These calculated values have been blurred a little, so none is exact

Q: What does approximate HSE give for Ca on Hf's site next to interstitial H in monoclinic HfO2 (P21/c) (remark: the host may rearrange around Ca_Hf–H_i(+1))?
A: The transition level above valence band (+1/-1) is 1.07 eV.

Q: What does approximate HSE give for a complex of substitutional Si on the Al site and substitutional Mg on the Al site in corundum (aluminium oxide) (remark: some electrons of Mg_Al–Si_Al(-4) may be the host's own)?
A: The transition level above valence band (-2/-4) is 8.15 eV.